Neural-network predictions for known or invented materials (not simulated directly).

Compound & Space group & Case & Functional & Result \\
\hline
Ba5 Hf1 In6 Sr1 V2(110) slab & Immm & - & ML-DFT (r2SCAN) & r²SCAN ΔE_ads(S) -2.8 eV \\
Fe9 Ge1 Rh3 Si1 Zr2(11-23) slab & R3m & - & ML-DFT (r2SCAN) & r²SCAN ΔE_ads(O) -1.9 eV \\
Hf4 Se8 Sr1(0001) slab & R-3m & - & ML-RPBE & *CO adsorption energy ΔE from RPBE -0.4 eV \\
CaHfO4 & P21 & (001) surface & ML-DFT (r2SCAN) & r²SCAN ΔE_ads(S) 0.3 eV \\
Au3 C2 Sn1 Ti4(0001) slab & P-6m2 & - & an ML model of the study of adsorption in HSE06+D4 (starting from r2SCAN+rVV10's structures) & H* adsorption energy ΔE_ads (hybrid DFT, HSE06+D4) 0.1 eV \\
MgIn2O4 (magnesium indium oxide) & Pnma & (001) face & an ML model of the study of adsorption in HSE06+D4 (starting from r2SCAN's structures) & CO adsorption energy (HSE06+D4) -0.5 eV \\
Ac2 S7 Si2(010) slab & P-1 & - & an ML model of the study of adsorption in HSE06+D4 (starting from r2SCAN's structures) & OH adsorption energy (HSE06+D4) 0.6 eV \\
Al2 Ir3 Sn1(100) slab & Cmcm & - & an ML model of the study of adsorption in HSE06+D4 (starting from r2SCAN's structures) & CO adsorption energy (HSE06+D4) -2.1 eV \\
Rh5PtSnSi2 & P212121 & (010) surface & ML-RPBE & *CO adsorption energy ΔE from RPBE -1.7 eV \\
ZrTa6Sn6 & P6/mmm & (30-31) surface & ML-DFT (r2SCAN) & r²SCAN ΔE_ads(S) -3.1 eV \\
N1 S1 Sn2 Sr6(110) slab & Fm-3m & - & ML-RPBE & adsorption energy of atomic nitrogen at the GGA-RPBE level 0.1 eV \\
SmPtSi & P-6m2 & (10-11) surface & ML-BEEF-vdW, on RPBE's structures & H adsorption energy (BEEF-vdW) -0.5 eV \\
Ni1 Pt2 Si3(11-20) slab & P63/mmc & - & ML-RPBE & adsorption energy of atomic nitrogen at the GGA-RPBE level 0.0 eV \\
Ni3 Sr2 Zn1(012) slab & Fmmm & - & ML-RPBE & *OOH adsorption energy ΔE from RPBE 1.9 eV \\
Sc2O3 (scandia) & Pnma & (100) face & ML-RPBE & adsorption energy of atomic hydrogen at the GGA-RPBE level 1.0 eV \\
Cu (copper) & - & (110) face & ML-RPBE & adsorption energy of atomic hydrogen at the GGA-RPBE level 0.0 eV \\
P5 Pr7 Te1(010) slab & Cmcm & - & ML-BEEF-vdW, on RPBE's structures & H adsorption energy (BEEF-vdW) -0.7 eV \\
Mg5 Sb1 Se1(001) slab & P4/mmm & - & an ML model of the study of adsorption in HSE06+D4 (starting from r2SCAN's structures) & S* adsorption energy ΔE_ads (hybrid DFT, HSE06+D4) -2.0 eV \\
tau-boride Ti3Co20B6(111) slab & - & - & ML-DFT (r2SCAN) & r²SCAN ΔE_ads(O) -1.5 eV \\
Sr5Zn & P4/mmm & (100) surface & an ML model of the study of adsorption in HSE06+D4 (starting from r2SCAN+rVV10's structures) & CO adsorption energy (HSE06+D4) -1.7 eV \\
SrTiF6 (strontium hexafluorotitanate) & I4/m & (211) face & an ML model of the study of adsorption in HSE06 (starting from r2SCAN+rVV10's structures) & HSE06 ΔE_ads(H) 0.6 eV \\
Cl8 O9 Re4(010) slab & P-1 & - & an ML model of the study of adsorption in HSE06 (starting from r2SCAN+rVV10's structures) & CO adsorption energy (HSE06) -0.1 eV \\
Ca3Mg2Zn9 & Immm & (001) surface & ML-BEEF-vdW, on RPBE's structures & BEEF-vdW-computed energy of adsorption for COOH -1.5 eV \\
S2 Sc1 Sm1(0001) slab & R-3m & - & an ML model of the study of adsorption in HSE06+D4 (starting from r2SCAN+rVV10's structures) & CO adsorption energy (HSE06+D4) -1.8 eV \\